Estimates from a network trained on simulations for materials that may not exist (not simulated directly)

formula  symmetry  method  result
hexagonal PbRu  P6<sub>3</sub>/mmc  ML-r2SCAN, quasi-harmonic to first order  mean linear thermal expansion at 300 K by r2SCAN 12.3 10⁻⁶/K
cubic MnS  F-43m  ML-r2SCAN, quasi-harmonic to first order  mean linear thermal expansion at 300 K by r2SCAN 2.8 10⁻⁶/K
trigonal Zn<sub>4</sub>Si  P-3m1  ML-r2SCAN, quasi-harmonic to first order  mean linear thermal expansion at 300 K by r2SCAN 24.8 10⁻⁶/K
tetragonal Al<sub>3</sub>Ta<sub>2</sub>ZnHf  I-4  ML-r2SCAN, quasi-harmonic to first order  mean linear thermal expansion at 300 K by r2SCAN 7.9 10⁻⁶/K
hexagonal ordered CdTe<sub>0.25</sub>Se<sub>0.75</sub>  P6<sub>3</sub>/mmc  ML-r2SCAN+rVV10  mean linear thermal expansion at 300 K 4.0 ppm/K
Mg8Mo6Se22S  C2  ML-r2SCAN meta-GGA  mean linear thermal expansion at 300 K 9.8 ppm/K
rhombohedral Pt<sub>9</sub>Ti<sub>2</sub>Zr  R-3m  ML-r2SCAN meta-GGA  mean linear thermal expansion at 300 K 9.0 ppm/K
monoclinic SnCrMgLaO<sub>6</sub>  Pc  ML-r2SCAN+U  mean linear thermal expansion at 300 K 7.8 ppm/K